Estimates, from a fitted model

# ML-estimated band gap [eV]; ML-estimated highest phonon frequency [cm⁻¹]; ML-estimated volume per atom [Å³]; ML-estimated static dielectric constant
TlTa3(TeO6)2 3.71, 944, 14.91, 41.9
KBaCeS3 2.53, 279, 29.8, 11.2
Rb4Hf3Te16 0.93, 205, 35.9, 15.8
Bi1.98Eu0.02O3 2.97, 616, 16.62, 37.4
Sm2BF9 9.70, 929, 13.10, 7.4
AlAs0.51Sb0.49 1.69, 366, 25.5, 11.2
ZnIn1.96Bi0.04Se4 1.79, 220, 26.8, 10.7
RbGdHgSe3 2.44, 216, 29.6, 14.0
Sn0.94Ca0.06S2 2.12, 342, 23.0, 13.8
Sb1.64Bi0.36Te3 0.18, 159, 32.2, 182
Zn0.92Ca0.08O 3.29, 587, 12.37, 9.0
SnS0.4Se1.6 1.36, 302, 25.2, 16.8
Zn(SbTe2)2 0.56, 175, 30.9, 66
NaInS0.1Se1.9 2.62, 229, 24.0, 16.5
Cu2SIrO6 2.44, 1125, 12.01, 7.8
Na2SrSiS4 4.33, 534, 22.6, 10.3
LiCeSe2 2.06, 269, 24.6, 15.3
AgAuSe4 0.67, 231, 23.1, 18.3
K2Sr6B6Sb2O13 3.05, 1487, 16.81, 9.6
Rb2Ga1.2In0.8GeSe6 2.22, 319, 30.1, 8.9
Sr2ZnFe2(SeO)2 1.58, 471, 17.23, 16.6
Ta2Tl4Te11 0.48, 211, 32.6, 26.5
Bi2S2.97O0.03 1.24, 321, 24.9, 83
K2TbZnAsS2 1.71, 331, 26.3, 13.5
Ta2GdNO5 2.67, 910, 12.26, 44.0
Li5SnBr3N2O 3.37, 954, 17.39, 7.7
Na1.8Al0.2CdSnS4 2.61, 414, 25.5, 8.8
Sr3Mn2S7 1.56, 432, 23.0, 12.6
Cs2Ta2Ga2S4O21 4.53, 1250, 15.19, 9.6
RbAg5(PSe4)2 1.81, 429, 25.3, 10.2
Cu2ZnSnS2.3Se1.7 1.29, 333, 21.2, 11.9
Mg2As1.14P0.86O7 6.28, 1192, 11.28, 8.0